Estimates, from a fitted model

# ML-estimated fundamental gap [eV]; ML-estimated heat of formation [eV per atom]; ML-estimated shear modulus [GPa]; ML-estimated melting point T_m [kelvins]
Rb2GeBr1.78Cl4.22 = 3.09, -1.6, 6.8, 670
cobalt vanadium chromium sulfide Co0.33V0.85Cr0.15S2 = 0.29, -1.0, 46.2, 1400
lead cadmium iodide Pb0.88Cd0.12I2 = 2.46, -0.60, 7.3, 660
SbPdO3 = 1.93, -1.2, 36.2, 1300
Ba4PrBr7O2 = 5.01, -2.8, 14.8, 1200
monoclinic potassium lanthanum tin sulfide KLaSnS4 (P2_1, No. 4) = 2.77, -1.5, 13.3, 1200
CuAlCl0.4Br3.6 = 4.18, -1.2, 8.5, 540
copper lead oxide Cu0.1Pb1.9O3 = 1.90, -1.0, 30.0, 1100